interface of BaSnO3 with YAlO3 grown on LSAT(001) by an ML model of a dielectric-dependent hybrid + SOC (remark: this method failed a lab check) -> electron barrier from the first layer into the second 3.7 eV
strontium barium vanadium oxide (SrBaV2O7) [P4_32_12, tetragonal], T/K = 300 by ML-r²SCAN -> isotopically pure lattice thermal conductivity 1.1 W/(m K)